Estimates, from a fitted model

# ML-estimated refractive index; ML-estimated incompressibility [GPa]; ML-estimated volume per atom [Å³]
CsNiPO4 1.65 45 15.9
Fe1.84Cu0.16O3 2.73 200 10.2